| Crystal | Method | Remark | Mass density ρm [g/cm³] |
|---|---|---|---|
| amorphous Se44Ba37Mg19 oxide | ML-r2SCAN+rVV10 | a learned potential made the glass | 4.64 |
| amorphous Ba26.3Ti19.8O29.6N24.2 | ML-r2SCAN+rVV10 | a learned potential made the glass | 4.87 |
| amorphous Si88La7Mo5 oxide | ML-r2SCAN+rVV10 | a learned potential made the glass | 2.66 |
| amorphous Hf49Ta29Al22 oxide | ML-r2SCAN+rVV10 | a learned potential made the glass | 7.93 |
| amorphous MgTeS (atomic ratio Mg:Te:S = 36:27:37) | ML-r2SCAN+rVV10 | a learned potential made the glass | 3.85 |
| amorphous Fe67Ga20Hf13 oxide | ML-r2SCAN+rVV10 | a learned potential made the glass | 6.00 |
| amorphous HfWSnS (atomic ratio Hf:W:Sn:S = 54:17:10:19) | ML-r2SCAN+rVV10 | a learned potential made the glass | 12.75 |
| amorphous Al21.9W11.3O66.8 | ML-r2SCAN+rVV10 | a learned potential made the glass | 4.63 |
| amorphous Ge31.3Si2O66.7 | ML-r2SCAN+rVV10 | a learned potential made the glass | 3.51 |
| amorphous GeAsTeS (atomic ratio Ge:As:Te:S = 9:16:8:67) | ML-r2SCAN+rVV10 | a learned potential made the glass | 2.99 |
| amorphous FeTaB (atomic ratio Fe:Ta:B = 75:5:20) | ML-DFT-r2SCAN | a learned potential made the glass | 8.15 |
| amorphous La17.6Bi15.6Y6.8O60 | ML-r2SCAN+rVV10 | a learned potential made the glass | 6.88 |
| amorphous Pt73Mg21P6 oxide | ML-r2SCAN+rVV10 | a learned potential made the glass | 6.99 |
| amorphous Ti17.5Zr11.6Sr4.2Al1.8O65 | ML-r2SCAN+rVV10 | a learned potential made the glass | 4.49 |
| amorphous GaGeS (atomic ratio Ga:Ge:S = 6:7:87) | ML-r2SCAN+rVV10 | a learned potential made the glass | 2.29 |
| amorphous GeAsSe (atomic ratio Ge:As:Se = 24:4:72) | ML-r2SCAN+rVV10 | a learned potential made the glass | 4.14 |
| amorphous Si23.6B6.3La5.3O64.7 | ML-r2SCAN+rVV10 | a learned potential made the glass | 2.91 |
| amorphous Zn14Sn13.6Al12.4O59.9 | ML-r2SCAN+rVV10 | a learned potential made the glass | 5.35 |
| amorphous Co88Zr7B5 | ML-DFT-r2SCAN | a learned potential made the glass | 8.55 |
| amorphous Hf16.8Al9.8Ge8.4O65 | ML-r2SCAN+rVV10 | a learned potential made the glass | 6.75 |
| amorphous B45Al31Ti24 oxide | ML-r2SCAN+rVV10 | a learned potential made the glass | 2.77 |
| amorphous Si56Al36B8 oxide | ML-r2SCAN+rVV10 | a learned potential made the glass | 2.39 |
| amorphous Ge16.36W10Ti3.03Pb0.91O69.7 | ML-r2SCAN+rVV10 | a learned potential made the glass | 4.49 |
| amorphous B34.4Hf4.7O60.9 | ML-r2SCAN+rVV10 | a learned potential made the glass | 2.88 |
| amorphous SiSbSe (atomic ratio Si:Sb:Se = 30:15:55) | ML-r2SCAN+rVV10 | a learned potential made the glass | 3.77 |
| amorphous Al21.6La11Ta5.3O62.1 | ML-r2SCAN+rVV10 | a learned potential made the glass | 5.15 |
| amorphous Y20.4Ba10.2Ti6.1Bi4.1O59.2 | ML-r2SCAN+rVV10 | a learned potential made the glass | 5.41 |
| amorphous Ti10.9Zr10.9Hf8.5Y3.7O66 | ML-r2SCAN+rVV10 | a learned potential made the glass | 6.06 |
| amorphous AuTeSe (atomic ratio Au:Te:Se = 8:80:12) | ML-r2SCAN+rVV10 | a learned potential made the glass | 5.97 |
| amorphous Al86Ni14 oxide | ML-r2SCAN+rVV10 | a learned potential made the glass | 3.41 |
| amorphous N83Ti12Ge5 oxide | ML-r2SCAN+rVV10 | a learned potential made the glass | 3.39 |
| amorphous Al50B33Si17 oxide | ML-r2SCAN+rVV10 | a learned potential made the glass | 2.53 |